# ML estimates

Formula & Symmetry & Functional & Result \\
\hline
Cu(NO3)2 & R-3 & ML-r²SCAN+U & vibrational free energy (50 K) 105 meV/atom \\
SrMn(CO3)2 & P-1 & ML-HSE06 hybrid DFT & refractive index 1.66 \\
PdCoO2(0001)/cubic SrSnO3(100) interface, coincidence cell 2 & - & ML-r²SCAN+rVV10 & shortest distance across 2.1 Å \\
Ba2IrAu4Zn3 & P-4m2 & ML-r2SCAN meta-GGA & Young's modulus 48 GPa \\
Sr2Ni3PtAg4 & P-4m2 & ML-r2SCAN meta-GGA & estimated band gap with spin-orbit coupling 0.0 eV \\
Hf4Mo3 & C2/m & ML-r2SCAN meta-GGA & Debye temperature 272 K \\
Cs3Mo2O7Br & P6_3/mmc & ML-r2SCAN meta-GGA & isochoric specific heat at 298 K 0.34 J/(g K) \\
La9Zn10Cu3Pd3Rh4 & Pm & ML-r2SCAN meta-GGA & mean sound speed 2.0 km/s \\